Output of a DFT surrogate for real and hypothetical materials (not calculations):

Within ML-DFT (r2SCAN), melt-quenched amorphous Si0.52Al0.44Ti0.04OxNy (N/(N+O) = 0.32) (remark: a learned potential made the glass) is found to have an energy of formation (E_form) of -2.34 eV atom⁻¹.